Estimated by a model fitted to DFT

{"compound": "Ce(001) on ZnTiO3(10−14) (ilmenite structure)", "method": "estimated r2SCAN+rVV10", "remark": "this method failed a lab check: a work of adhesion's change between two substrates", "interfacial work of separation [J/m^2]": 2.29}
{"compound": "cubic ThRh3(111)/hexagonal molybdenum monocarbide (10-10) stack", "method": "estimated r2SCAN+rVV10", "interfacial work of separation [J/m^2]": 4.3}
{"compound": "tetragonal molybdenum dioxide (100)/cubic gallium arsenide (110) stack", "method": "estimated r2SCAN+rVV10", "remark": "this method failed a lab check: work of separation", "interfacial work of separation [J/m^2]": 0.57}
{"compound": "P6/mmm YGa2(10-11) on Pm-3m FeRh(100)", "method": "estimated r2SCAN+rVV10", "interfacial work of separation [J/m^2]": 3.03}
{"compound": "Cmcm Pd3S(110) on Pm-3m KMgH3(110)", "method": "estimated r2SCAN+rVV10", "remark": "this method failed a lab check: work of separation", "interfacial work of separation [J/m^2]": 1.97}
{"compound": "R-3 YI3(0001) on Fm-3m BaO(100)", "method": "estimated r2SCAN+rVV10", "interfacial work of separation [J/m^2]": 0.21}
{"compound": "Pm-3n Nb3Au(110) on Cc Cu2GeS3(010)", "method": "estimated r2SCAN+rVV10", "remark": "this method failed a lab check: work of separation", "interfacial work of separation [J/m^2]": 3.49}
{"compound": "cubic beryllium sulfide (111)B/trigonal tin diselenide (0001) stack", "method": "estimated r2SCAN+rVV10", "interfacial work of separation [J/m^2]": 0.44}
{"compound": "I4/mcm Ta2Si(101) on P-62m SrAs(10-10)", "method": "estimated r2SCAN+rVV10", "remark": "this method failed a lab check: work of separation", "interfacial work of separation [J/m^2]": 2.05}
{"compound": "I4/mmm Hf3Te2(001) on Pm-3m ZrIr3(100)", "method": "estimated r2SCAN+rVV10", "interfacial work of separation [J/m^2]": 1.75}
{"compound": "cubic actinium(111)/silica(110) [I-42d] stack", "method": "estimated r2SCAN+rVV10", "remark": "this method failed a lab check: work of separation", "interfacial work of separation [J/m^2]": 2.49}
{"compound": "trigonal Ti6O(0001)/orthorhombic Cu3Al(100) stack", "method": "estimated r2SCAN+rVV10", "interfacial work of separation [J/m^2]": 3.98}